Estimates, from a fitted model

# ML-estimated atomic volume Ω [Å^3]; ML-estimated melting temperature [K]; ML-estimated thermal conductivity [W/(m K)]
Lu0.27Tb0.73VO4, 13.43 2008 6.6
Dy2Zr2O7, 13.15 2547 1.9
Y5Co2Pt2, 22.0 1383 1.5
B3CsO9Sr4, 14.86 1625 1.6
Cl2CuI2Rb2, 34.3 635 0.62
AlNiCCl4O, 23.4 613 2.0
Na2CdGe1.8Sn0.2S6, 24.3 930 1.1
La2CrCoSe6, 22.2 1472 0.9
TeF6, 15.23 262 1.9
TbCr2AgO8, 13.39 1229 1.7
HPd5S, 13.31 1166 23
NiP3O9, 12.70 1123 4.4
Ba0.95Ga4Se7Sr0.05, 26.0 1297 0.62
Sn0.2Mn0.8Fe2O4, 11.03 1703 5.8
GaGeP3 (space group Pnma), 19.49 1018 5.7
Ta5Ga4, 16.36 1964 15
VINO6, 14.18 591 1.5
RbBiP4O12, 13.98 1101 1.7
Y2TeO2, 19.02 2256 5.0
NaGaF4 (space group Pnma), 12.52 940 3.4
La2InCuTe5, 29.9 1337 0.77
H3AsO4, 10.58 478 2.8
Ti0.9Lu0.1Pd3, 14.68 1788 19
Ba2Sr2Sb2O, 32.4 1622 0.9
GdScCuSiAu, 18.87 1589 17
Cl0.15F0.85, 14.44 153 1.2
AgIn, 20.2 666 68
CeB2Os2C, 12.69 2193 15
BaMgZrF8, 13.44 1150 1.7
VAu(BSe3)2, 21.0 940 1.4
Rb2NaSrF6, 18.05 1023 1.4
VScSb2Ir2, 19.10 1700 5.9